Surrogate-model predictions

ML-HSE06 predicts that the Mn interstitial with charge +4 in bixbyite Y2O3 has a kinetic barrier to long-range diffusion of 1.68 eV.
ML-predicted HSE06 gives the Co interstitial in the +3 charge state in SiC (3C) a kinetic barrier to long-range diffusion of 3.57 eV.
estimated r2SCAN gives Zn on the Zr site paired with a Zr vacancy in charge state -6 in monoclinic ZrO2 a migration barrier of 2.19 eV.
ML-predicted HSE06 predicts that interstitial Cr, q = +1 in ZnSe (zinc-blende) has a migration barrier of 0.51 eV.
estimated r2SCAN gives Ge_W + V_W complex in W (Im-3m) (bcc) a migration enthalpy of 2.16 eV.
surrogate r2SCAN predicts that interstitial C with charge -2 in rock-salt MgO has a long-range migration barrier of 2.14 eV.
ML-HSE06 predicts that the 0 state of interstitial Be in wurtzite AlN has a diffusion barrier of 1.45 eV.
ML-HSE06 predicts that interstitial Sn atoms, q = +4 in Cu2O (Pn-3m) (cuprite) has a migration barrier of 1.02 eV.
ML-HSE06 predicts that Hf on interstitial sites carrying total charge +4 in Ge (diamond-cubic) has a hopping barrier for long-range diffusion of 1.5 eV.
estimated r2SCAN predicts that Be migration by the interstitial mechanism in LaAlO3 (R-3c) (rhombohedral, charge +2) has a migration energy of 1.33 eV.
surrogate HSE06 gives P in interstitial configuration with charge +5 in Si2N2O (orthorhombic) a migration enthalpy of 2.33 eV.
estimated r2SCAN predicts that interstitial S [+2] in SiO2 (P3221) (α-quartz) has a kinetic barrier to long-range diffusion of 0.76 eV.